- Ca3Y4O9 in R3, Ca_Y–Y_Ca double antisite, charge: 0: ML-r2SCAN meta-GGA close anti-site pair energy 0.32 eV
- Ag2AlBO4 in P42/nnm, B_Ag–Ag_B double antisite, charge: 0: ML-r2SCAN meta-GGA close anti-site pair energy 5.83 eV
- Zr4NbN4 in I4/m, Zr_Nb–Nb_Zr double antisite, charge: 0: ML-r2SCAN meta-GGA close anti-site pair energy 0.26 eV
- MnRu5 in Cm, Ru_Mn–Mn_Ru double antisite, charge: 0: ML-r2SCAN meta-GGA close anti-site pair energy -0.20 eV